Predictions of a model fitted to DFT for known or invented materials (not first-principles results):

We ran ML-r²SCAN on TmBi2O4Br (P4/mmm) and found that its mh* is 1.0 m_e. We ran ML-r²SCAN on LiTmGeO4 (Pnma) and found that its mh* is 3.2 m_e. We ran ML-r²SCAN on Gd2OSe2 (P21/c) and found that its mh* is 0.9 m_e. We ran ML-r2SCAN+rVV10 on C22H24CuN6O10 (P-1) and found that its mh* is 22 m_e. When CuFeGaRhO5 (Cmc21) is calculated with ML-r2SCAN+U, the mh* is 5 m_e. We ran ML-r²SCAN on BeHfO3 (Pnma) and found that its mh* is 1.8 m_e. When Li5H7C5Cl5O2 (Cc) is calculated with ML-r2SCAN+rVV10, the mh* is 16 m_e. When Na2CoTeO6 (Cc) is calculated with ML-r2SCAN+U, the mh* is 10 m_e.